Machine-learning estimates, not calculations

MgO (Fm-3m), Ga on Mg's site next to Mn on Mg's site by ML-predicted DFT-HSE06 => binding energy of the complex (Ga(Mg)′ + Mn(Mg)× -> (Ga(Mg)–Mn(Mg))′, energy cost of separating the pair) 0.43 eV